ML-HSE06 hybrid DFT predicts that the (10-1) surface of Ba2CaSbP (P21/m) (from the bulk band edges) has an ionization potential of 3.30 eV.